## Ca3BiI3 [Pmmm, no. 47]
ML-HSE06 hybrid DFT results
electronic dielectric constant: 5.11

## K3OBr [Pm-3m, no. 221]
ML-r2SCAN meta-GGA results
isotope-pure κph at T = 300 K, averaged over directions (BTE, r2SCAN): 0.99 W/(m K)

## (041)-oriented ZrFe2GeC surface [Cmcm, no. 63]
ML-r2SCAN meta-GGA results
surface energy: 1.94 J/m²

## Sr3EuZnIn6Ni3 [C2/m, no. 12]
ML-r²SCAN, quasi-harmonic to first order results
direction-averaged linear expansion coefficient αL(300 K) computed with the r2SCAN functional: 16.5 ppm/K

## Mg-Si-Ti-O-N glass (cation ratio Mg:Si:Ti = 53:40:7, N/(N+O) = 0.39)
ML-HSE06 hybrid DFT results
remark: a learned potential made the glass
predicted band gap including tail states: 3.59 eV

## film of MoSi2 on diamond(111)
ML-r2SCAN meta-GGA results
interface energy per unit area: 3.80 J/m²

## Rb6Mn9Cr6Ga2S22 [P-1, no. 2]
ML-r2SCAN meta-GGA results
ε_elec from r2SCAN: 5.65

## Fe2Ga3Si [Fd-3m]
ML-r2SCAN meta-GGA results
direction-averaged coefficient of linear thermal expansion (CLTE) at 300 K: 14.2 ppm/K

## crystalline RePb on an a-HfO2 substrate
ML-r2SCAN meta-GGA results
remark: a learned potential made the glass
unrelaxed W_sep: 0.40 J/m²

## Sr3Rh2Sb2 [Pbcm]
ML-r2SCAN meta-GGA results
predicted band gap: 0.00 eV

## Hf2Sc6Pd3Ag [P4/mmm, no. 123]
ML-r2SCAN meta-GGA results
plasma frequency ωp: 3.78 eV

## (100)-oriented FeVH3 surface [Pm-3m, no. 221]
ML-r²SCAN+rVV10 results
surface energy: 1.77 J/m²

## Y15NbGa18Os3 [Pmmm, no. 47]
ML-r2SCAN meta-GGA results
direction-averaged coefficient of linear thermal expansion (CLTE) at 300 K: 11.4 ppm/K

## BaReF6 [Pm, no. 6]
ML-HSE06 hybrid DFT results
predicted band gap: 4.06 eV

## AgGa2AsTe2 [I-4m2]
ML-r2SCAN meta-GGA results
isotope-pure κph at T = 300 K, averaged over directions (BTE, r2SCAN): 2.56 W/(m K)

## amorphous Mn36Se20Te44
ML-r²SCAN+rVV10 results
remark: a learned potential made the glass
formation energy E_f: -0.27 eV/atom